1. Ag(001) on Sr-terminated SrSnO3(010): ML-r2SCAN+rVV10 (remark: this method failed a lab check) work of separation 0.70 J/m²
2. Au(111) on B2O3(01−11): ML-r2SCAN+rVV10 (remark: this method failed a lab check) work of separation 0.32 J/m²
3. Au(001) on GeO2(101) (rutile structure): ML-r2SCAN+rVV10 (remark: this method failed a lab check) work of separation 0.93 J/m²
4. Al3Sc(111) on Li3PO4(010): ML-r2SCAN+rVV10 (remark: this method failed a lab check) work of separation 0.52 J/m²
5. CuZn(110) on LaAlO3(11−20) (rhombohedral perovskite structure): ML-r2SCAN+rVV10 (remark: this method failed a lab check) work of separation 0.97 J/m²
6. RuAl(110) on Nb2O5(100) (B-type pentoxide structure): ML-r2SCAN+rVV10 (remark: this method failed a lab check) work of separation 1.46 J/m²
7. RuAl(110) on Nb2O5(111): ML-r2SCAN+rVV10 (remark: this method failed a lab check) work of separation 1.38 J/m²
8. Ag(001) on BeO(10−10): ML-r2SCAN+rVV10 (remark: this method failed a lab check) work of separation 0.56 J/m²
9. Ca(001) on MoC(10−10): ML-r2SCAN+rVV10 (remark: this method failed a lab check) work of separation 2.55 J/m²
10. La(111) on Hf-terminated SrHfO3(101): ML-r2SCAN+rVV10 (remark: this method failed a lab check) work of separation 1.65 J/m²
11. Ti(0001) on Al-terminated Ta2AlC(0001): ML-r2SCAN+rVV10 (remark: this method failed a lab check) work of separation 4.16 J/m²
12. CuPd(110) on La-terminated La2SiO5(010): ML-r2SCAN+rVV10 (remark: this method failed a lab check) work of separation 1.04 J/m²
13. Re(0001) on TaC(001): ML-r2SCAN+rVV10 (remark: this method failed a lab check) work of separation 3.78 J/m²
14. NiAl(110) on BaO-terminated BaSnO3(001): ML-r2SCAN+rVV10 (remark: this method failed a lab check) work of separation 0.87 J/m²
15. Rh(001) on Ta2C(01−11): ML-r2SCAN+rVV10 (remark: this method failed a lab check) work of separation 5.19 J/m²
16. Bi(0001) on IrO2(100): ML-r2SCAN+rVV10 (remark: this method failed a lab check) work of separation 1.43 J/m²